A fitted model's guesses for possibly hypothetical materials (not calculations):

Calculations on Sr2Zr8BiSb2Te18 (No. 186) with ML-r2SCAN+rVV10 yield a shear modulus G of 19.2 GPa.

With ML-r2SCAN+rVV10, we obtain for MgCd2Te3 (Cmc21) (at 300 K) a κ_lat without phonon-isotope scattering of 3.4 W/(m K).